| Crystal | Symmetry | Case | Method | Remark | Result |
|---|---|---|---|---|---|
| CuSbTe | P-3m1, No. 164 | - | ML-DFT (PBEsol) | - | room-temperature resistivity 46.3 μΩ·cm |
| Ca2MnTiO6 | Fm-3m, No. 225 | - | ML-r2SCAN+U | - | hole effective mass 1.80 m₀ |
| Ba8Sc | I4/mmm, No. 139 | - | ML-DFT (r2SCAN) | - | estimated bandgap 0.00 eV |
| La2Cr2O9(001) slab | C2, No. 5 | - | ML-r2SCAN+rVV10 | - | VBM depth below vacuum 7.86 eV |
| CaTl/a-HfO2 interface | - | - | ML-DFT (r2SCAN) | a learned potential made the glass | work of separation W_sep without relaxation 2.42 J/m² |
| LaIr2/β-Ga2O3(-201) interface | - | - | ML-r2SCAN with HSE06 band edges | this method failed a lab check | electron barrier height 0.06 eV |
| TiRuZn(10-11) slab | P-62m, No. 189 | - | ML-DFT (r2SCAN) | - | surface formation energy 2.07 J/m² |
| largely disordered Al3W/a-HfO2 interface | - | - | ML-DFT (r2SCAN) | a learned potential made the glass | work of separation W_sep without relaxation 2.22 J/m² |
| Ba2CuTeO6 | I4/mmm, No. 139 | - | ML-hybrid DFT (HSE06) | - | clamped-ion dielectric permittivity ε(∞) 4.25 |
| MgSiAsP | I212121 | interstitial Li | an ML model of the study of a defect (r2SCAN, against HSE06's band edges) | further charges may be stable | energy of formation of the defect with the Fermi energy at the gap centre, in the growth limit that favours it 0.53 eV |
| a-Bi-Pb-Zn-O (cation ratio Bi:Pb:Zn = 51:29:20) | - | - | ML-r2SCAN+rVV10 | a learned potential made the glass | tensile modulus 36.0 GPa |
| K2CoGeO4 | I-4 | - | ML-r2SCAN+U | - | ΔHf -1.83 eV atom⁻¹ |
| Al5In2Sb5P2 | P4, No. 75 | - | ML-DFT (r2SCAN) | - | electron effective mass 0.33 m₀ |
| double-layer GaSiTe | - | - | ML-r2SCAN+rVV10 | this method failed a lab check | interlayer separation energy 0.255 J/m² |
| ZrSn2(111) slab | Cmcm, No. 63 | - | an ML model of the study of adsorption in HSE06 (starting from r2SCAN's structures) | - | E_ads of H2O (HSE06) -0.74 eV |
| potassium beryllium phosphate | Pna2_1, No. 33 | N replacing O (NO) | ML-hybrid DFT (HSE06) | further charges may be stable | E(+/0) - E_VBM 1.08 eV |
| largely disordered Sc3Ni/a-HfO2 interface, interfacial oxygen 7 nm⁻² | - | - | ML-DFT (r2SCAN) | a learned potential made the glass | work of separation W_sep without relaxation 3.73 J/m² |
| a-Al27.2Ca8.8La7.9O45.5N10.7 | - | - | ML-DFT (r2SCAN) | a learned potential made the glass | static relative permittivity 13.2 |
| TlCuCoCl5 | P1, No. 1 | - | ML-r2SCAN+U+rVV10 | - | hole effective mass 4.8 m₀ |
| InxGa1−xAs (x = 0.875)/In0.6875Al0.3125As0.5P0.5 on In0.375Ga0.625As(001) | - | - | ML-HSE06+SOC | this method failed a lab check | valence band lineup (In0.875Ga0.125As measured from In0.6875Al0.3125As0.5P0.5) 0.50 eV |
| InxGa1−xSb (x = 0.1875)/In0.4375Ga0.5625As0.4375Sb0.5625 on InP(001) | - | - | ML-HSE06+SOC | this method failed a lab check | valence band lineup (In0.1875Ga0.8125Sb measured from In0.4375Ga0.5625As0.4375Sb0.5625) 0.32 eV |
| LiCa2Mg3H2N3 | Pnma, No. 62 | at 300 K | ML-DFT (r2SCAN) | - | phonon thermal conductivity of the isotopically pure crystal 5.1 W m⁻¹ K⁻¹ |
| Y7Cu16MnO32 | C2, No. 5 | - | ML-r2SCAN+U | - | electron effective mass 2.9 m₀ |
| Zr3PdZn3 | Fd-3m, No. 227 | - | ML-DFT (r2SCAN) | - | bulk modulus B0 123 GPa |
| NaPrTiO4 | P2/c, No. 13 | B replacing Ti (BTi) | ML-r2SCAN with HSE06 band edges | further charges may be stable; 4f levels left out | E(0/−) - E_VBM 1.55 eV |
| AgNbF6 | Fm-3m, No. 225 | - | ML-DFT (r2SCAN) | - | electron effective mass 16.1 m₀ |
| Rb2GePt2S4 | Cmmm, No. 65 | - | ML-r2SCAN+rVV10 | - | hole effective mass 1.54 m₀ |
| As2Te3(001) on a ZrTe(10-10) substrate, fit 4 | - | - | ML-r2SCAN+rVV10 | this method failed a lab check | work of interfacial separation 0.32 J/m² |
| Ga2Sn3O8 | C2/m, No. 12 | - | ML-DFT (r2SCAN) | without LO-TO splitting | highest Γ-point phonon frequency 709 cm^-1 |
| Nb2O3(TeO3)2 | P2_1/c, No. 14 | O-site vacancy (VO), in the growth that favours it most | ML-r2SCAN+rVV10 with HSE06 band edges | further charges may be stable | ΔHf (EF = E_VBM + Eg/2) 0.73 eV |
| Ti2GaTe | P6_3/mmc, No. 194 | neutral Ga-site vacancy (VGa), Ga-rich | ML-DFT (r2SCAN) | - | formation energy E_f 2.50 eV |
| In2Zn2O5 | Pnnm, No. 58 | - | ML-DFT (r2SCAN) | - | estimated bandgap 1.12 eV |